Estimates for ideal, clean interfaces

With ML-r2SCAN+rVV10, we obtain for the C-terminated Ti₃AlC (111)/Ba (110) interface (remark: this method has passed no lab check, and failed one on pairs that react) an interfacial cleavage energy of 2.08 J m⁻².